Machine-learning estimates, not calculations

Within ML-r2SCAN+rVV10, the Fm-3m VH2 (110)/C2/c LiTa3O8 (110) interface (remark: this method failed a lab check: work of separation) is found to have a work of separation W_sep of 1 J/m2.
the Cmcm BaPd (111)/P6_3/mmc Ti2AlN (0001) interface was studied in ML-r2SCAN+rVV10, where its work of separation W_sep equals 2.5 J/m2.
Within ML-r2SCAN+rVV10, the Im-3m Mo (110)/P6_3/mmc MnAs (10-10) interface is found to have a work of separation W_sep of 2.9 J/m2.
I4/m Ti4O5(001) on Fm-3m TaN(100) was studied in ML-r2SCAN+rVV10, where its work of separation W_sep equals 1.8 J/m2.
Pnma NiSi(111) on P63/mmc Mg(10-10) was studied in ML-r2SCAN+rVV10, where its work of separation W_sep equals 2.6 J/m2.
Within ML-r2SCAN+rVV10, P42/mnm RuO2(101) on I-42d AgInS2(101) (remark: this method failed a lab check: work of separation) is found to have a work of separation W_sep of 0.9 J/m2.
the Pm-3m AuZn (100)/C2/m NbTe2 (10-1) interface was studied in ML-r2SCAN+rVV10, where its work of separation W_sep equals 0.7 J/m2.
the Pm-3n Mo3Ga (100)/P6_3/mmc Ru (10-11) interface was studied in ML-r2SCAN+rVV10, where its work of separation W_sep equals 5.2 J/m2.
Within ML-r2SCAN+rVV10, the Pnnm Pd2B (010)/P4_2/mnm MgF2 (100) interface (remark: this method failed a lab check: work of separation) is found to have a work of separation W_sep of 0.7 J/m2.
the Pm-3m LuPd (110)/I-42m Cu2CdSiTe4 (110) interface was studied in ML-r2SCAN+rVV10 (remark: this method failed a lab check: work of separation), where its work of separation W_sep equals 1.7 J/m2.
Within ML-r2SCAN+rVV10, the P4/mmm TiAlN2 (110) [rock salt (100)]/P4/mmm FeNi (101) interface is found to have a work of separation W_sep of 2.7 J/m2.
Within ML-r2SCAN+rVV10, the Fm-3m Fe3Al (100)/Cmcm Ta3N5 (001) interface (remark: this method failed a lab check: work of separation) is found to have a work of separation W_sep of 3.1 J/m2.
Within ML-r2SCAN+rVV10, the Pmmn Cu3Al (001)/P6_3/mmc Os (0001) interface is found to have a work of separation W_sep of 4 J/m2.
the Fm-3m NbC (100)/Fm-3m BaF2 (110) interface was studied in ML-r2SCAN+rVV10 (remark: this method failed a lab check: work of separation), where its work of separation W_sep equals 0.6 J/m2.
the R-3 Pd20Te7 (01-12)/P6_3/mmc RhTe (10-10) interface was studied in ML-r2SCAN+rVV10, where its work of separation W_sep equals 1.5 J/m2.
Fd-3m MgCu2(100) on P-43m Cu3VSe4(100) was studied in ML-r2SCAN+rVV10 (remark: this method failed a lab check: work of separation), where its work of separation W_sep equals 1.2 J/m2.
Cmcm SrSn(010) on Cmcm Zr3AlN(010) was studied in ML-r2SCAN+rVV10, where its work of separation W_sep equals 1.7 J/m2.
Within ML-r2SCAN+rVV10, the P6/mmm FeSn (10-10)/Fm-3m Co (100) interface is found to have a work of separation W_sep of 3.4 J/m2.
the F-43m BP (111)B/P-3m1 SrMg2N2 (0001) interface was studied in ML-r2SCAN+rVV10, where its work of separation W_sep equals 2.9 J/m2.
Fd-3m HfW2(100) on Pmc21 InGaN2(010) [wurtzite (10-10)] was studied in ML-r2SCAN+rVV10 (remark: this method failed a lab check: work of separation), where its work of separation W_sep equals 3.9 J/m2.
Cmcm InI(010) on Pm-3m SrZrO3(100) was studied in ML-r2SCAN+rVV10, where its work of separation W_sep equals 0.6 J/m2.
the P2_1/c LaTaO4 (001)/Pnnm FeAs2 (010) interface was studied in ML-r2SCAN+rVV10, where its work of separation W_sep equals 0.5 J/m2.
Within ML-r2SCAN+rVV10, the I4/mmm Ba4Sb2O (001)/Fm-3m TbN (100) interface is found to have a work of separation W_sep of 0.5 J/m2.
Within ML-r2SCAN+rVV10, Zn (0001) on YB-terminated aluminium diboride-type YB2 (11−21) (remark: this method has passed no lab check, and failed one on pairs that react) is found to have a work of separation W_sep of 1.8 J/m2.